Estimated by a model fitted to DFT

We ran estimated HSE06 on one La atom in place of a host Hf atom and the F-on-O substitution side by side in monoclinic HfO2 (P21/c) and found that its binding energy (positive if they attract) (between neutral defects) is 5.35 eV.

We ran ML-predicted HSE06 on Mg at a Zr site next to substitutional P on the Zr sublattice in baddeleyite (ZrO2) and found that its binding energy at E_F = mid-gap is 0.86 eV.

When a nearest-neighbor pair of a Cu atom at an interstitial site and Te at an O site in α-quartz SiO2 is calculated with ML-HSE06 (remark: shallow levels aren't counted), the +2/+1 level, VBM-referenced is 1.25 eV.

We ran ML-HSE06 on a complex of beryllium at a hafnium site and germanium at a zirconium site in Hf0.5Zr0.5O2 in hafnia's polar orthorhombic form, with Hf and Zr in alternate (001) planes and found that its binding energy with pair and constituents neutral is 0.77 eV.